# ML estimates for real and hypothetical materials

Calculations on Fr2NaSbBr6 (Fm-3m) with ML-r2SCAN+rVV10 yield a hole mass of 1.9 m_e.
With ML-r2SCAN+U, we obtain for LaFe4Rh3O12 (P4/nmm, No. 129) a hole mass of 2.9 m_e.
With ML-r2SCAN+rVV10, we obtain for CsAgZn2Br6 (R-3, No. 148) a hole mass of 2.9 m_e.
With ML-DFT (r2SCAN), we obtain for BiSnCl7 (P1, No. 1) a hole mass of 6 m_e.